Estimated by a model fitted to DFT

We ran ML-estimated HSE06 hybrid DFT on B on Si's site next to Zn on Si's site in 4H-SiC (space group P63mc) (remark: shallow levels aren't counted) and found that its transition level above valence band (0/-1) is 0.44 eV.
We ran ML-estimated HSE06 hybrid DFT on N(O)–Ni(i) in polar orthorhombic HfO2 (space group Pca21, No. 29) (remark: shallow levels aren't counted) and found that its transition level above valence band (+1/0) is 2.91 eV.